Machine-learning estimates, not calculations

At the ML-estimated r²SCAN+rVV10 level, a film of AuZn(100) on VN(100) shows a work of separation of 1.5 J/m^2.
At the ML-estimated r²SCAN+rVV10 level, a film of YGe(001) on Pb(111) shows a work of separation of 1.2 J/m^2.